ML estimates for known or invented materials (not simulated directly).

Calculations on CuSb7 in I4/mmm with ML-GGA-PBEsol yield an electrical resistivity at 300 K of 14.8 μΩ-cm.
Calculations on Tl(0001) on a Ti-terminated CaTiO3(010) substrate with ML-r2SCAN+rVV10 (remark: this method failed a lab check) yield a work of separation of 0.60 J m-2.
With ML-HSE06+SOC, we obtain for the junction between InAs and In0.125Al0.875As, pseudomorphic on InP(001) (remark: this method failed a lab check) a band offset VBM(InAs) − VBM(In0.125Al0.875As) of 0.48 eV.
Calculations on cubic SrTiO3(110) covered by zircon-type HfSiO4(101) with ML-r2SCAN+rVV10 with HSE06 band edges yield a band offset VBM(HfSiO4) − VBM(SrTiO3) of -0.49 eV.
With ML-r2SCAN+U, we obtain for Cs9Fe5InO20Sr4 in P3m1 an E_form of -1.92 eV atom⁻¹.
With ML-r²SCAN, we obtain for the neutral F vacancy in F6HoNaRb2 in Cm (in the fluorine-rich limit) a formation energy E_f of 6.65 eV.
Calculations on Li2CrO3 in C2 with ML-r²SCAN yield an E_form of -2.27 eV atom⁻¹.
Calculations on the amorphous SiO2/HfO2 interface modified by an oxide layer of 75 at.% Tm and 25 at.% Nd on a cation basis with ML-r²SCAN (remark: a learned potential made the glass; this method failed a lab check; the HfO2 is largely crystalline) yield a threshold voltage shift of -0.339 V.
Calculations on ScGe on GaSb(001) with ML-r²SCAN yield an areal energy density of the interface of 0.32 J m-2.
Calculations on Cl2PRh in P3m1 with ML-r2SCAN+rVV10 yield a hole effective mass of 2.31 mₑ.
With ML-r2SCAN with HSE06 band edges, we obtain for Si(111) covered by Nb3Ga, with Sc segregation (remark: this method failed a lab check) a φBn of 0.27 eV.
With ML-HSE06+SOC, we obtain for the junction between In0.625Ga0.375As and In0.75Al0.1875Ga0.0625As0.6875Sb0.3125, pseudomorphic on GaSb(001) (remark: this method failed a lab check) a band offset VBM(In0.625Ga0.375As) − VBM(In0.75Al0.1875Ga0.0625As0.6875Sb0.3125) of -0.06 eV.
With an ML model of a dielectric-dependent hybrid+SOC, we obtain for the junction between PbSn0.75Ti0.25O3 and LaAlO3, pseudomorphic on LaYO3(001) (remark: this method failed a lab check) a band offset VBM(PbSn0.75Ti0.25O3) − VBM(LaAlO3) of 0.38 eV.
With ML-r²SCAN, we obtain for Cd2MnPaO6 in Pm (at 300 K) a lattice thermal conductivity without isotope scattering of 2.41 W/mK.
With ML-r²SCAN, we obtain for Sc2La4In3N3 in C2/m an estimated VBM–CBM gap of 0.00 eV.
Calculations on amorphous Co47La32Si21 with ML-r²SCAN (remark: a learned potential made the glass; the modulus is about 15% above a fully relaxed glass's) yield a Young modulus of 64 GPa.
Calculations on trigonal AgAlSe2(0001) covered by D019 Ti3Al(0001) with ML-r2SCAN+rVV10 with HSE06 band edges (remark: this method failed a lab check) yield a φBn of 0.07 eV.
Calculations on Cd3MgS4 in Pmn21 (temperature: 300) with ML-r2SCAN+rVV10 yield a directionally averaged lattice thermal conductivity κl at room temperature for a monoisotopic composition (Peierls–Boltzmann equation, r2SCAN) of 6.2 W/mK.
Calculations on the (110) surface of NbFeBeAl in F-43m with ML-r2SCAN+rVV10 yield an ionization energy of 4.50 eV.
Calculations on a-ZrO2-TiO2-La2O3 (23.9 mol% TiO2 and 8.7 mol% La2O3, balance ZrO2) with ML-r2SCAN+rVV10 (remark: a learned potential made the glass) yield a gravimetric density of 5.35 g/cc.
With ML-r2SCAN+rVV10, we obtain for ZrBeP2 in I-42d a directionally averaged lattice thermal conductivity κl at room temperature for a monoisotopic composition (Peierls–Boltzmann equation, r2SCAN) of 15.4 W/mK.
With ML-r2SCAN on a learned potential's paths, we obtain for V_Ba migration in Ba3O9P2Sr in P63/mmc (ion charge: 2, path: the easiest) a diffusion energy barrier of 1.95 eV.
Calculations on K2O8P2V in Pnma with ML-r2SCAN+U yield a CBM effective mass of 18.3 mₑ.
Calculations on AgSi3Sr2 (100) in Fmmm with ML-r²SCAN yield an electron work function of 2.63 eV.
Calculations on AsBe3GeN5 (10-3) in C2 with ML-r²SCAN yield an ionization energy of 5.94 eV.
Calculations on the ML MoS2/Zn(10-10) interface with ML-r2SCAN+rVV10 yield a work per unit area to rigidly separate the interface of 0.43 J m-2.
Calculations on LiInN in P63/mmc with ML-HSE06 with spin-orbit coupling where it matters, averaged at 300 K, over all directions yield a ⟨mh*⟩ (HSE06) of 0.53 mₑ.
Calculations on As3Ge4Ir in P1 with ML-r2SCAN+rVV10 yield an estimated VBM–CBM gap of 0.40 eV.
With ML-r2SCAN+rVV10 with HSE06 band edges, we obtain for Sc(0001) on BP(110) (zinc blende structure) a φBn of 1.27 eV.
With ML-r2SCAN with HSE06's shift, we obtain for a-Se77As20Ge3 (remark: a learned potential made the glass; this method failed a lab check) an estimated Tauc band gap of 1.55 eV.
Calculations on Ba7Bi(CO3)6 in R-3 with ML-HSE yield an electronic part of the relative permittivity (εel) of 3.25.
With ML-r2SCAN+rVV10, we obtain for Be3Cd4MgS8 (110) in Pc a γ_surf of 0.62 J m-2.